# A fitted model's guesses for materials that may not exist (not calculations)

(Yb,Y)O_x-inserted amorphous SiO2/HfO2 (inserted cations: 75% Yb, 25% Y) by ML-r2SCAN meta-GGA (remark: a learned potential made the glass; this method failed a lab check; the HfO2 is largely crystalline) → threshold voltage shift ΔV_th -0.297 V
(Sr,Tl)O_x-inserted amorphous SiO2/HfO2 (inserted cations: 75% Sr, 25% Tl) by ML-r2SCAN meta-GGA (remark: a learned potential made the glass; this method failed a lab check; the HfO2 is largely crystalline) → threshold voltage shift ΔV_th -1.190 V
(Ce,In)O_x-inserted amorphous SiO2/HfO2 (inserted cations: 50% Ce, 50% In) by ML-r2SCAN meta-GGA (remark: a learned potential made the glass; this method failed a lab check; the HfO2 is largely crystalline) → threshold voltage shift ΔV_th -0.341 V
(Ho,Ge)O_x-inserted amorphous SiO2/HfO2 (inserted cations: 75% Ho, 25% Ge) by ML-r2SCAN meta-GGA (remark: a learned potential made the glass; this method failed a lab check; the HfO2 is largely crystalline) → threshold voltage shift ΔV_th -0.285 V
(Gd,Te)O_x-inserted amorphous SiO2/HfO2 (inserted cations: 50% Gd, 50% Te) by ML-r2SCAN meta-GGA (remark: a learned potential made the glass; this method failed a lab check; the HfO2 is largely crystalline) → threshold voltage shift ΔV_th -0.532 V
(Na,Ga)O_x-inserted amorphous SiO2/HfO2 (inserted cations: 75% Na, 25% Ga) by ML-r2SCAN meta-GGA (remark: a learned potential made the glass; this method failed a lab check; the HfO2 is largely crystalline) → threshold voltage shift ΔV_th -1.212 V
(Be,Sr)O_x-inserted amorphous SiO2/HfO2 (inserted cations: 75% Be, 25% Sr) by ML-r2SCAN meta-GGA (remark: a learned potential made the glass; this method failed a lab check; the HfO2 is largely crystalline) → threshold voltage shift ΔV_th -0.315 V
(W,Sn)O_x-inserted amorphous SiO2/HfO2 (inserted cations: 75% W, 25% Sn) by ML-r2SCAN meta-GGA (remark: a learned potential made the glass; this method failed a lab check; the HfO2 is largely crystalline) → threshold voltage shift ΔV_th -0.245 V
amorphous SiO2/HfO2 with an oxide layer of 75% Ti and 25% Po by ML-r2SCAN meta-GGA (remark: a learned potential made the glass; this method failed a lab check; the HfO2 is largely crystalline) → threshold voltage shift ΔV_th -0.568 V
(Mg,C)O_x-inserted amorphous SiO2/HfO2 (inserted cations: 75% Mg, 25% C) by ML-r2SCAN meta-GGA (remark: a learned potential made the glass; this method failed a lab check; the HfO2 is largely crystalline) → threshold voltage shift ΔV_th -0.355 V
a-SiO2/AgO_x/a-HfO2 (10.9×10¹⁴ Ag atoms/cm² in the interlayer) by ML-r2SCAN meta-GGA (remark: a learned potential made the glass; this method failed a lab check; the HfO2 is largely crystalline) → threshold voltage shift ΔV_th -0.945 V
(B,Be)O_x-inserted amorphous SiO2/HfO2 (inserted cations: 50% B, 50% Be) by ML-r2SCAN meta-GGA (remark: a learned potential made the glass; this method failed a lab check; the HfO2 is largely crystalline) → threshold voltage shift ΔV_th 0.005 V
(V,Sr)O_x-inserted amorphous SiO2/HfO2 (inserted cations: 75% V, 25% Sr) by ML-r2SCAN meta-GGA (remark: a learned potential made the glass; this method failed a lab check; the HfO2 is largely crystalline) → threshold voltage shift ΔV_th -0.470 V
amorphous SiO2/HfO2 with an oxide layer of 50% Ra and 50% Y by ML-r2SCAN meta-GGA (remark: a learned potential made the glass; this method failed a lab check; the HfO2 is largely crystalline) → threshold voltage shift ΔV_th -0.802 V
amorphous SiO2/HfO2 with an oxide layer of 50% Mg and 50% V by ML-r2SCAN meta-GGA (remark: a learned potential made the glass; this method failed a lab check; the HfO2 is largely crystalline) → threshold voltage shift ΔV_th -0.202 V
(Nd,Ta)O_x-inserted amorphous SiO2/HfO2 (inserted cations: 75% Nd, 25% Ta) by ML-r2SCAN meta-GGA (remark: a learned potential made the glass; this method failed a lab check; the HfO2 is largely crystalline) → threshold voltage shift ΔV_th -0.426 V
(Zr,Te)O_x-inserted amorphous SiO2/HfO2 (inserted cations: 75% Zr, 25% Te) by ML-r2SCAN meta-GGA (remark: a learned potential made the glass; this method failed a lab check; the HfO2 is largely crystalline) → threshold voltage shift ΔV_th -0.308 V
stack with a mixed oxide of barium (50%) and tin (50%) between amorphous SiO2 and amorphous HfO2 at a coverage of 3.6×10¹⁴ cations/cm² by ML-r2SCAN meta-GGA (remark: a learned potential made the glass; this method failed a lab check; the HfO2 is largely crystalline) → threshold voltage shift ΔV_th -0.796 V
a-SiO2/GaO_x/a-HfO2 (3.6×10¹⁴ Ga atoms/cm² in the interlayer) by ML-r2SCAN meta-GGA (remark: a learned potential made the glass; this method failed a lab check; the HfO2 is largely crystalline) → threshold voltage shift ΔV_th 0.134 V
amorphous SiO2/HfO2 with an oxide layer of 75% Pr and 25% Sr by ML-r2SCAN meta-GGA (remark: a learned potential made the glass; this method failed a lab check; the HfO2 is largely crystalline) → threshold voltage shift ΔV_th -0.798 V
(Ce,P)O_x-inserted amorphous SiO2/HfO2 (inserted cations: 50% Ce, 50% P) by ML-r2SCAN meta-GGA (remark: a learned potential made the glass; this method failed a lab check; the HfO2 is largely crystalline) → threshold voltage shift ΔV_th -0.584 V
amorphous SiO2/HfO2 with an oxide layer of Ta, at 10.9×10¹⁴ cations/cm² by ML-r2SCAN meta-GGA (remark: a learned potential made the glass; this method failed a lab check; the HfO2 is largely crystalline) → threshold voltage shift ΔV_th -0.220 V
amorphous SiO2/HfO2 with an oxide layer of 50% C and 50% Ti by ML-r2SCAN meta-GGA (remark: a learned potential made the glass; this method failed a lab check; the HfO2 is largely crystalline) → threshold voltage shift ΔV_th -0.274 V
(Sc,Lu)O_x-inserted amorphous SiO2/HfO2 (inserted cations: 75% Sc, 25% Lu) by ML-r2SCAN meta-GGA (remark: a learned potential made the glass; this method failed a lab check; the HfO2 is largely crystalline) → threshold voltage shift ΔV_th -0.145 V